crystal  method  remark  work of separation W_sep [J m⁻²]
Fm-3m ZrC(100) on Im-3m W(111)  ML-r2SCAN+rVV10  this method failed a lab check  3.81